Estimates for ideal, clean interfaces

TbMg(111) deposited on HfN(100) / estimated r²SCAN+rVV10 / ideal work of separation (W_sep) 1.82 J/m2